Estimated by a model fitted to DFT

1. Fd-3m CoCr2O4(111) on Pnnm FeAs2(010): ML-predicted r2SCAN+rVV10 W_sep 1.16 J m⁻²
2. Nd2O2Te(103)/AlSb(110): ML-predicted r2SCAN+rVV10 W_sep 0.77 J m⁻²
3. Lu(10-11)/NbRuSb(100): ML-predicted r2SCAN+rVV10 (remark: this method failed a lab check: work of separation) W_sep 3.11 J m⁻²
4. Pt3Si(10-1)/LaScO3(100): ML-predicted r2SCAN+rVV10 (remark: this method failed a lab check: work of separation) W_sep 1.69 J m⁻²